A fitted model's guesses for known or invented materials

When SrScInN₃ (P2/c) is calculated with ML-DFT-r2SCAN, the ΔEf is -0.86 eV atom⁻¹. When Ca₄B₆O₁₃ (P1) is calculated with ML-DFT-r2SCAN, the high-frequency dielectric constant is 2.73. We ran ML-r²SCAN+U on SrLa₃Ni₂O₈ (Amm2) (remark: without LO-TO splitting) and found that its highest-frequency Γ mode without LO–TO splitting is 622 cm^-1. We ran ML-DFT-r2SCAN on the (10-10) surface of Fe4Co3Ni5MoRh (P63mc) and found that its E_vac − EF is 4.62 eV. When In₂SnGeTe₂ (R-3m) is calculated with ML-r²SCAN+rVV10, the modulus of rigidity is 18.4 GPa. When the (10-1) surface of BaCa5S6 (C2/m) (from the bulk band edges) is calculated with ML-DFT-HSE06, the E_vac − E_VBM is 5.17 eV. When the NbNi(001) surface (Cmcm) is calculated with ML-DFT-r2SCAN, the E_vac − EF is 4.39 eV. We ran ML-r²SCAN+rVV10 on Cs2SiAgTe5 (P63/mmc) and found that its predicted VBM–CBM gap is 0.00 eV. When a S atom occupying a N lattice site (S_N) in Sr₂VN₃ (Cmce) is calculated with ML-DFT-HSE06 (remark: further charges may be stable), the acceptor ionization energy (0/-) is 2.63 eV. We ran ML-r²SCAN+D3 on glassy Se₃₈Ge₃₃Sb₁₆S₁₃ (remark: a learned potential made the glass) and found that its formation energy per atom is -0.12 eV atom⁻¹. When SrZn₁₅SeS₁₅ (Pmc2₁) is calculated with ML-DFT-HSE06, the predicted VBM–CBM gap is 3.13 eV. When Co₄GeS₃ (P6₃/mmc) is calculated with ML-DFT-r2SCAN, the compression modulus is 128 GPa. When glassy Se₅₆Si₂₁S₂₀Ge₃ is calculated with ML-r²SCAN+rVV10 (remark: a learned potential made the glass), the elastic modulus (E) is 11.3 GPa. When the ZrZn₈Be₄(101) surface (I4/mmm) is calculated with ML-DFT-r2SCAN, the surface energy per unit area is 1.55 J m-2. We ran ML-HSE06+SOC on the AlAs/In₀.₃₁₂₅Al₀.₅₆₂₅Ga₀.₁₂₅As heterojunction on a (110) GaAs substrate (remark: this method failed a lab check) and found that its VBO (AlAs relative to In₀.₃₁₂₅Al₀.₅₆₂₅Ga₀.₁₂₅As) is -0.41 eV. We ran ML-r²SCAN+U+rVV10 and HSE06 on C₄H₈MnN₂O₆ (C2/c) and found that its total (electronic + ionic) dielectric constant is 4.65.